Sr30ZnNiO32 (P4/mmm) / ML-r²SCAN+U / hole mass 6.4 m_e
SiGe2S6 (C2/c) / ML-r²SCAN+rVV10 / hole mass 1.49 m_e
AgCsF4 (Immm) / ML-DFT-r2SCAN / hole mass 3.6 m_e
K2AsSe3 (P2_1/c) / ML-r²SCAN+rVV10 / hole mass 3.21 m_e
LiAlTlBO5 (C2) / ML-r²SCAN+rVV10 / hole mass 2.98 m_e
SrGaSbO (P63mc) / ML-DFT-r2SCAN / hole mass 0.38 m_e
La2BaSb2P3O16 (P1) / an ML model of a calculation of effective masses (r²SCAN on HSE06's structure, without spin-orbit coupling) / mean hole mass 11.2 mₑ
BaLi2GeSe2S2 (C2) / ML-DFT-r2SCAN / hole mass 0.87 m_e
Cd2Zn2TiSiO8 (P-1) / ML-DFT-r2SCAN / hole mass 3.9 m_e
ScAg2LaS4 (P2/m) / ML-DFT-r2SCAN / hole mass 0.61 m_e
ordered Cs0.5Na0.5MgN (P4/mmm) / ML-r²SCAN+rVV10 / hole mass 1.59 m_e
ordered ZnBr0.5Cl1.5 (Pmm2) / ML-r²SCAN+rVV10 / hole mass 1.28 m_e
BaZnOS (Cmcm) / ML-DFT-r2SCAN / hole mass 0.80 m_e
ZrSr3O2F6 (P-3m1) / ML-r²SCAN+rVV10 / hole mass 5.9 m_e
Sm3K9Si12O32F2 (P-1) / ML-DFT-r2SCAN / hole mass 21.7 m_e
MgBeTe2 (Pna21) / ML-r²SCAN+rVV10 / hole mass 0.74 m_e
SrGa2Te4 (I422) / ML-r²SCAN+rVV10 / hole mass 0.55 m_e
ZrAc6O12 (P3_1) / ML-DFT-r2SCAN / hole mass 5.0 m_e
C9Cl5N3S (P-1) / ML-r²SCAN+rVV10 / hole mass 4.8 m_e
Li3ScGePbS5 (Cm) / ML-DFT-r2SCAN / hole mass 0.48 m_e
Sn6CN6O3 (P21/m) / ML-DFT-r2SCAN / hole mass 1.02 m_e
GdK3Br6 (P2_1/c) / ML-DFT-r2SCAN / hole mass 7.9 m_e
Gd10H10Br9Cl5F6 (P-4) / ML-r²SCAN+rVV10 / hole mass 6.8 m_e
SnTl2I4 (Cmmm) / ML-r²SCAN+rVV10 / hole mass 0.50 m_e
ordered K0.5Rb0.5TlO (C2/m) / ML-DFT-r2SCAN / hole mass 1.71 m_e
AlTeF (Pbca) / ML-r²SCAN+rVV10 / hole mass 0.84 m_e
NaAgCdBr4 (Imma) / ML-r²SCAN+rVV10 / hole mass 2.14 m_e
GeSeTe (P42mc), carriers: holes / ML-HSE06 with spin-orbit coupling where it matters, averaged at 300 K, over all directions / mean hole mass in HSE06 0.62 mₑ
Al2BeC2 (P-3m1) / ML-DFT-r2SCAN / hole mass 0.68 m_e
Rb7Mn2I11 (P1) / ML-r²SCAN+U+rVV10 / hole mass 8.7 m_e
AgICl2 (R-3m) / ML-r²SCAN+rVV10 / hole mass 1.37 m_e
UCaK2Se4 (P-1) / ML-r²SCAN+rVV10 / hole mass 4.4 m_e